To the reader: each result here is what a machine-learned model estimates the named functional would give, not a calculation or measurement. Some random noise has been added.

In the surrogate DFT-r2SCAN description of aluminum at an interstitial site at the interface of Ca on Ge(001) (remark: an idealized interface), the segregation energy (best interface site versus semiconductor bulk, negative values favour pile-up) is about -3.3 eV.
The entry for As on Si's site next to interstitial W in diamond cubic Si (Fd-3m) records the surrogate DFT-HSE06 pair binding energy for neutral defects (energy cost of separating the pair) as about 0.3 eV.
Next is the interface between Al(111) and rock salt-structured HfC(110) containing chlorine at a coverage of 1/4 ML (remark: not checked against measurements), where surrogate DFT-r2SCAN puts the work of separation (relaxed, with the impurity staying on whichever surface gives the lower energy) at 2.0 J m⁻².
This section concerns the Nb_{Si}-Mo_{Si} associate in diamond cubic silicon, whose binding energy (positive if they attract) (between neutral defects) in surrogate DFT-HSE06 is about 3.05 eV.
In surrogate DFT-r2SCAN, the segregation energy per dopant atom associated with interstitial nickel at an interface site in the Pd (fcc)/Si(110) stack (remark: an idealized interface) is -1.1 eV.
The film-substrate work of separation (including relaxation, with the impurity remaining on the surface where it is more stable) obtained with surrogate DFT-r2SCAN for RuAl(110) deposited over carbon at 0.50 monolayer coverage on ZrO2(111) (baddeleyite type) (remark: not checked against measurements) is about 0.4 J m⁻².
When Zr(0001) on A-type sesquioxide-structured La2O3(0001) with fluorine impurities at 6.5e14 cm⁻² trapped beneath the film (remark: this method failed a lab check: a work of adhesion's change between two substrates) is treated with surrogate r2SCAN+rVV10, the relaxed separation energy per unit area is 1.3 J m⁻².
If surrogate r2SCAN+rVV10 is used for the Sr(001)/rock salt-structured ZrN(110) junction incorporating silicon at 1.57 monolayer coverage (remark: this method has passed no lab check, and failed one on pairs that react), the resulting interfacial work of separation is 2.16 J m⁻².
Note that the surrogate DFT-HSE06 pairing energy for neutral pair from neutral constituents (positive = bound) for Br on N's site next to interstitial B in BN (F-43m) is -0.6 eV.
The surrogate DFT-r2SCAN relaxed work of separation for Ni(111)/fluorite-structured BaF2(111) with sulfur impurities at 9.1e14 cm⁻² between film and substrate (remark: not checked against measurements) is 0.1 J m⁻².
Checked the surrogate DFT-r2SCAN separation energy per unit area (after relaxation, impurity kept on the side that minimizes the energy) for the interface between Nb(110) and Si-ended X1 oxyorthosilicate-structured La2SiO5(010) containing 3.2 atoms of chlorine per square nanometre (remark: not checked against measurements) and got 0.14 J m⁻².
We report the surrogate DFT-HSE06 binding energy (positive if they attract) (between neutral defects) for the nickel–lithium complex (Ni_Si–Li_Ge) in zincblende Si₀.₅Ge₀.₅ (modeled as an ordered alloy) as 1.6 eV.
For the minimum segregation energy (interface minus semiconductor interior, at the most favourable site) of a single nitrogen atom replacing Ge at the interface of Ge(001) with an overlayer of amorphous Ho0.7Si0.3O1.41N0.16 (remark: an idealized interface; a learned potential made the glass), surrogate DFT-r2SCAN yields about -1.4 eV.
What does surrogate DFT-r2SCAN give for the segregation energy (best interface site versus semiconductor bulk, negative values favour pile-up) of an interstitial molybdenum atom at the boundary between Si(111) and a film of CrGe (remark: an idealized interface)? -2.0 eV.
